Estimates for ideal, clean interfaces

With surrogate r²SCAN+rVV10, we obtain for MoC(10-11) covered by Ag(111) a work of separation of 2.4 J/m^2.
With surrogate r²SCAN+rVV10, we obtain for Sb2Te3(0001) covered by GeSe(001) a work of separation of 0.2 J/m^2.
Calculations on HfRu(100) covered by Pt(111) with surrogate r²SCAN+rVV10 yield a work of separation of 6.2 J/m^2.
With surrogate r²SCAN+rVV10, we obtain for NdCd(110) covered by Pt2Ge(10-10) a work of separation of 3.4 J/m^2.
Calculations on Cu(111) covered by SrPd2(111) with surrogate r²SCAN+rVV10 yield a work of separation of 2.2 J/m^2.
Calculations on NiS(02-21) covered by Y3Ge5(001) with surrogate r²SCAN+rVV10 yield a work of separation of 1.8 J/m^2.
With surrogate r²SCAN+rVV10, we obtain for a film of In(101) on MoO2(100) (remark: this method has passed no lab check, and failed one on pairs that react) a work of separation of 0.8 J/m^2.
With surrogate r²SCAN+rVV10, we obtain for Fm-3m LaMg3(110) on Pm-3m SrZrO3(110) (remark: this method failed a lab check: work of separation) a work of separation of 1.4 J/m^2.